crystal  symmetry  system  method  remark  result
Ag2Al2TeO3  C2  V_{O}  ML-DD-RSH-CAM  further charges may be stable  transition level above valence band (0/-1) 2.41 eV
Sr3Y2(CO3)5F2  P212121  -  ML-DFT-r2SCAN  -  predicted band gap 5.83 eV
Hf8TiTaLi2Sb4  C2  -  ML-r²SCAN+rVV10  -  predicted band gap 0.00 eV
YSc2SbO7  P-62c  Sc migration by the vacancy mechanism, charge: 3, path: the easiest  ML-r²SCAN on a learned potential's paths  -  migration barrier 2.33 eV
TiCu on N-terminated diamond(001)  -  -  ML-DFT-r2SCAN  -  interface energy 1.03 J/m²
a-Sc-In-Ga-Al-O (cation ratio Sc:In:Ga:Al = 44:23:19:14)  -  -  ML-r²SCAN+rVV10  a learned potential made the glass  Young's modulus 124 GPa
Fe11Bi20NbO48  F222  -  ML-DFT-r2SCAN  -  shear modulus 39.0 GPa
amorphous lutetium silicon germanium lanthanum oxide (Lu0.54Si0.19Ge0.19La0.08O1.69)  -  -  ML-r²SCAN+rVV10  a learned potential made the glass  Young's modulus 97 GPa
NiAg3As12  P4/mnc  -  ML-r²SCAN+rVV10  -  formation energy 0.07 eV/atom
RhOBr  P4/nmm  at 300 K  ML-DFT-r2SCAN  -  isotopically pure lattice thermal conductivity 28.4 W/(m K)
interface of In0.375Al0.625As0.375Sb0.625 with AlSb, pseudomorphic on GaSb(001)  -  -  ML-HSE06 with spin–orbit coupling  this method failed a lab check  hole barrier from the first layer into the second -0.02 eV
NbFeGe  P-62m  paired Nb-on-Fe and Fe-on-Nb antisites, charge: 0  ML-DFT-r2SCAN  -  energy to exchange two nearby atoms 1.34 eV
Ce3Zr6TiSb7  P1  -  ML-r²SCAN+rVV10  -  formation energy -0.91 eV/atom
Cs2InGaTe3  P-1  (110) surface  ML-r²SCAN+rVV10  -  ionization potential 4.00 eV
Cu2ZnGeSe2S2  Fmm2  -  ML-DFT-r2SCAN  -  electronic permittivity 9.7
KCaLaF6  Cmcm  -  ML-DFT-r2SCAN  -  formation energy -3.91 eV/atom
CaZn2Sb2  P-3m1  C on Sb's site  ML-DFT-HSE06  further charges may be stable  transition level above valence band (0/-1) 0.00 eV
RbCrSnS4(11-1)  Pm  -  ML-DFT-r2SCAN  -  ionization potential 4.92 eV
Rb2Ca3TiMo2O12  P2/m  -  ML-DFT-r2SCAN  -  static dielectric constant 30.2
Na(110)–fluorite-structured BaF2(110) interface  -  -  ML-r²SCAN+rVV10 with HSE06 band edges  -  electron barrier 1.76 eV
amorphous ZrO2 with a Re3Zr overlayer  -  -  ML-DFT-r2SCAN  a learned potential made the glass; this method failed a lab check  effective work function 3.88 eV
RbNaAgCl3(10-1)  P21/m  from the bulk band edges  ML-r²SCAN+rVV10  -  ionization potential 5.23 eV
Cs2AgInF6  Fm-3m  neutral V_{In}, In-rich  ML-DFT-r2SCAN  -  formation energy 8.14 eV
Sr3Rh3TaSi2O14  P321  -  ML-r²SCAN+U  -  formation energy -2.59 eV/atom
Ta2CuMn3(11-20)  P63/mmc  -  ML-RPBE  -  adsorption energy of N by RPBE -1.98 eV
amorphous SiO2/HfO2 stack with an oxide layer whose cations are 50% cerium and 50% phosphorus  -  -  ML-DFT-r2SCAN  a learned potential made the glass; this method failed a lab check; the HfO2 is largely crystalline  threshold shift -0.584 V
LaInO3  Pnma  Sn_{In}, in the growth that favours it most  ML-r²SCAN with HSE06 band edges  further charges may be stable  formation energy with Fermi level in mid gap -0.69 eV
Zr3MoN5  Cm  -  ML-DFT-r2SCAN  -  mean linear thermal expansion at 300 K 6.4 ppm/K
WCoNi2  I-4m2  -  ML-DFT-r2SCAN  -  resistivity at 300 K 15.1 μΩ cm
amorphous Si41Te48Se11  -  -  ML-DFT-r2SCAN  a learned potential made the glass  static dielectric constant 9.7
P2/c MgWO4(110) on Pm-3m ScF3(100)  -  -  ML-r²SCAN+rVV10  this method failed a lab check  work of separation 1.13 J/m²
Rh3Ta7(211)  Im-3m  -  ML-DFT-PBEsol  -  surface energy 2.88 J/m2